Estimates from a network trained on simulations

With ML-r²SCAN+rVV10, we obtain for Ru(0001) on Ti5Si3(10−10) (Mn5Si3 structure) (remark: this method failed a lab check) a separation work of 5.0 J/m^2.
Calculations on B-terminated ZrB<sub>2</sub>(0001) covered by CuPd(110) with ML-r²SCAN+rVV10 (remark: this method failed a lab check) yield a separation work of 4.4 J/m^2.